Estimated by a model fitted to DFT

monoclinic HfO2, nearest-neighbor pair of a Li atom at an interstitial site and an extra, interstitial Cu atom; estimated HSE06; charge-conserving binding energy for Cu_i(+1) + Li_i(+1) → Cu_i–Li_i(+2): 0.01 eV
silicon, Pd-on-Si substitution next to an extra Mn atom between lattice sites; ML-HSE06; binding energy (positive if they attract) (Pd_Si(-1) + Mn_i(0) → Pd_Si–Mn_i(-1)): 1.43 eV
4H-SiC, extra Cr atom between lattice sites in the first coordination shell of an extra Na atom between lattice sites; ML-estimated HSE06; binding energy (attraction positive) for Cr_i(0) + Na_i(+1) → Cr_i–Na_i(+1): 0.51 eV
wurtzite GaN, nearest-neighbor pair of a N_i interstitial and Hf replacing a Ga atom; estimated HSE06; energy lowering upon pairing, Hf_Ga(+1) + N_i(0) → Hf_Ga–N_i(+1): 0.57 eV